# Output of a DFT surrogate for real and hypothetical materials (not calculations)

MnGa2Si3 (P-4m2, No. 115) | ML-r²SCAN | bulk elastic modulus: 102 GPa
U2AuGa2 (C2/m, No. 12) | ML-r²SCAN | bulk elastic modulus: 85 GPa
La2Rh2In3 (C2/m, No. 12) | ML-r²SCAN | bulk elastic modulus: 83 GPa
CuPt2O3 (P2/m, No. 10) | ML-r²SCAN | bulk elastic modulus: 196 GPa